Surrogate-model predictions

monoclinic HfO$_2$ (P2$_1$/c), Na$_\text{i}$–N$_\text{O}$ complex / ML-DFT-HSE06 / binding energy E$_b$ (Fermi energy at the conduction band edge, energy cost of separating the pair) 0.03 eV
4H-SiC, Co$_\text{i}$–Bi$_\text{C}$ complex / ML-estimated DFT-HSE06 (remark: shallow levels aren't counted) / transition level ε(1+/0) measured from the VBM 2.04 eV